| compound | method | remark | result |
|---|---|---|---|
| a-Se-Sb-Si (41 at.% Sb and 6 at.% Si, balance Se) | ML-DFT-HSE06 | a learned potential made the glass | estimated band gap excluding tail states 1.81 eV |
| amorphous Si84Sc16 oxide | ML-DFT-r2SCAN | a learned potential made the glass | estimated Eg including tail states 4.58 eV |
| amorphous aluminum silicon tantalum titanium oxide (Al0.46Si0.37Ta0.11Ti0.06O1.825) | ML-DFT-HSE06 | a learned potential made the glass | estimated Eg including tail states 4.65 eV |
| amorphous Ga89Y11 oxide | ML-DFT-r2SCAN | a learned potential made the glass | estimated Eg including tail states 3.28 eV |
| a-Se-Ge-Al (18 at.% Ge and 5 at.% Al, balance Se) | ML-r2SCAN+D3 | a learned potential made the glass | estimated band gap excluding tail states 1.72 eV |
| amorphous lanthanum silicon aluminum titanium oxide (La0.44Si0.37Al0.1Ti0.09O1.73) | ML-DFT-r2SCAN | a learned potential made the glass | estimated Eg including tail states 3.80 eV |
| amorphous Y58As42 oxynitride with 30% N | ML-DFT-HSE06 | a learned potential made the glass | estimated Eg including tail states 3.73 eV |
| amorphous silicon magnesium lanthanum oxide (Si0.66Mg0.28La0.06O1.69) | ML-DFT-HSE06 | a learned potential made the glass | estimated Eg including tail states 5.58 eV |
| amorphous As58Sc26Al16 oxide | ML-DFT-r2SCAN | a learned potential made the glass | estimated Eg including tail states 3.66 eV |
| amorphous Ge33Sb4S28Se35 | ML-DFT-HSE06 | a learned potential made the glass | estimated band gap excluding tail states 2.37 eV |
| a-Se-Ge-Si (26 at.% Ge and 24 at.% Si, balance Se) | ML-DFT-HSE06 | a learned potential made the glass | estimated band gap excluding tail states 2.07 eV |
| a-S-As-Ge (22 at.% As and 11 at.% Ge, balance S) | ML-r2SCAN+D3 | a learned potential made the glass | estimated band gap excluding tail states 2.31 eV |
| amorphous Si71Al29 oxynitride with 38% N | ML-DFT-HSE06 | a learned potential made the glass | estimated Eg including tail states 4.60 eV |
| a-SeS9 | ML-DFT-HSE06 | a learned potential made the glass | estimated band gap excluding tail states 3.23 eV |
| a-SiSrScON (22.1 at.% Si, 13.4 at.% Sr, 6.3 at.% Sc, 40.8 at.% O and 17.5 at.% N) | ML-DFT-HSE06 | a learned potential made the glass | estimated Eg including tail states 4.18 eV |
| amorphous Si69Al22Y9 oxide | ML-DFT-HSE06 | a learned potential made the glass | estimated Eg including tail states 5.91 eV |
| a-Se-Te-As-Si (33 at.% Te, 21 at.% As and 3 at.% Si, balance Se) | ML-r2SCAN+D3 | a learned potential made the glass | estimated band gap excluding tail states 1.27 eV |
| a-SiSrON (28.8 at.% Si, 12.4 at.% Sr, 36.5 at.% O and 22.4 at.% N) | ML-DFT-HSE06 | a learned potential made the glass | estimated Eg including tail states 4.18 eV |
| a-As-S-Ga-Si (40 at.% S, 8 at.% Ga and 5 at.% Si, balance As) | ML-DFT-HSE06 | a learned potential made the glass | estimated band gap excluding tail states 2.10 eV |
| amorphous Al60Sc40 oxide | ML-DFT-r2SCAN | a learned potential made the glass | estimated Eg including tail states 4.14 eV |
| a-Ge-Te-S (36 at.% Te and 15 at.% S, balance Ge) | ML-r2SCAN+D3 | a learned potential made the glass | estimated band gap excluding tail states 1.11 eV |
| a-Te-Ge-As (8 at.% Ge and 7 at.% As, balance Te) | ML-DFT-HSE06 | a learned potential made the glass | estimated band gap excluding tail states 1.19 eV |
| a-Se-Te-W-Sb (35 at.% Te, 13 at.% W and 12 at.% Sb, balance Se) | ML-DFT-HSE06 | a learned potential made the glass | estimated band gap excluding tail states 1.51 eV |
| a-Te-Ga-As (27 at.% Ga and 15 at.% As, balance Te) | ML-r2SCAN+D3 | a learned potential made the glass | estimated band gap excluding tail states 1.16 eV |